| Formula | Method | Electron barrier [eV] |
|---|---|---|
| Ru(0001)/V₂O₅(001) interface | ML-r2SCAN+rVV10 with HSE06 band edges | 0.48 |
| Cu(111)/CaTiO₃(100) interface | ML-r2SCAN+rVV10 with HSE06 band edges | 0.21 |
| Mg(0001)/AlF₃(011̄2) interface | ML-r2SCAN+rVV10 with HSE06 band edges | 1.95 |
| Ag(001) on SnO2(110) (rutile structure) | ML-r2SCAN+rVV10 with HSE06 band edges | -0.30 |